ML-r2SCAN+rVV10 with HSE06 band edges gives a film of Co(0001) on rock salt-type LiF(001) an electron barrier of 6.4 eV. ML-r2SCAN and HSE06 gives Lu3Al2TlFeS9 (Pbcm) an electronic permittivity of 5.8. ML-DFT-r2SCAN predicts that BaLaRh (R-3m) has a formation energy of -0.5 eV per atom. ML-r2SCAN+rVV10 with HSE06 band edges predicts that a film of Co(0001) on olivine-type BeAl2O4(101) has an electron barrier of 4.6 eV. ML-r2SCAN+U predicts that Fe2As2O7 (Cm) has a hole mass of 32 m_e. ML-DFT-r2SCAN predicts that Yb2CuGe4O12 (Cmcm) has a static dielectric constant of 9. ML-r2SCAN+rVV10 predicts that GeSSe(010) surface (Cc) has an ionization energy of 6.0 eV. ML-r2SCAN+rVV10 gives bilayer AlGeTe (remark: this method failed a lab check) a work of separation of 0.24 J/m². ML-r2SCAN+rVV10 predicts that P63/mmc Ti2AlN(0001) on a P63/mmc Mg3BN3(10-12) substrate (remark: this method failed a lab check) has a work of separation of 3.1 J/m². ML-DFT-r2SCAN predicts that BaHgP2O7 (P-1) (at 300 kelvin) has an isotopically pure lattice thermal conductivity of 1.0 W/(m K). ML-r2SCAN+rVV10 predicts that Cd2Br3F (C2/m) has a hole mass of 2.0 m_e. ML-DFT-HSE06 gives a-Te0.65Sr0.26Y0.09O1.254N0.294 (remark: a learned potential made the glass) a predicted gap with tail states of 3.2 eV.